Within ML-r2SCAN+rVV10, SbO2(OCs)·Cs2O in Pc is found to have a compression modulus of 30.5 GPa. HgxMg1−xS (x = 0.625)/Ge1−xSnx (x = 0.03125), coherently strained to (110)-oriented GaAs0.1875Sb0.8125 was studied in ML-HSE06+SOC (remark: this method failed a lab check), where its conduction-band edge of Ge0.96875Sn0.03125 above that of Hg0.625Mg0.375S equals -0.06 eV. Within ML-r2SCAN, amorphous (Al2O3)0.63(Ta2O5)0.31(Y2O3)0.06 (remark: a learned potential made the glass) is found to have a static dielectric constant ε0 of 12.1. Within ML-HSE06+SOC, Al0.5625Ga0.4375Sb/In0.4375Al0.5625Sb on GaSb(001) (remark: this method failed a lab check) is found to have a conduction-band edge of In0.4375Al0.5625Sb above that of Al0.5625Ga0.4375Sb of -0.01 eV. Nb8Ga4Ni3Sn in P3 was studied in ML-r2SCAN, where its plasma frequency ωp equals 1.87 eV. Within ML-r2SCAN, Ni20Zn2GaSi6 in Fm-3m is found to have a modulus of rigidity (G) of 77 GPa. MgMnFe4O8 in C2/c was studied in ML-r2SCAN+U, where its ΔHf equals -1.95 eV per atom. the single-layer titanium trisulfide/titanium disulfide interface was studied in ML-r2SCAN+rVV10 with HSE06 band edges (remark: this method failed a lab check), where its Ec − EF at the interface equals 0.88 eV.